Output of a DFT surrogate for real and hypothetical materials (not calculations):

Crystal	Symmetry	Method	Debye temperature [K]
Mg1 Sn1 Zn1	P-62m	ML-r²SCAN	206